Neural-network predictions for materials that may not exist.

ML-r2SCAN+rVV10 run on BL Ni2AsNb2 (remark: this method failed a lab check) finished: separation work = 0.398 J m-2
ML-r2SCAN+rVV10 run on BL Ca(OH)2 (remark: this method failed a lab check) finished: separation work = 0.461 J m-2
ML-r2SCAN+rVV10 run on BL CuC2Se2O6F6 (remark: this method failed a lab check) finished: separation work = 0.202 J m-2
ML-r2SCAN+rVV10 run on BL InSiTe3 (remark: this method failed a lab check) finished: separation work = 0.260 J m-2
ML-r2SCAN+rVV10 run on BL CoPS3 (remark: this method failed a lab check) finished: separation work = 0.294 J m-2
ML-r2SCAN+rVV10 run on BL NaNbCl6 (remark: this method failed a lab check) finished: separation work = 0.219 J m-2
ML-r2SCAN+rVV10 run on BL CrAgP2Se6 (remark: this method failed a lab check) finished: separation work = 0.262 J m-2
ML-r2SCAN+rVV10 run on BL CuCTeO3F3 (remark: this method failed a lab check) finished: separation work = 0.274 J m-2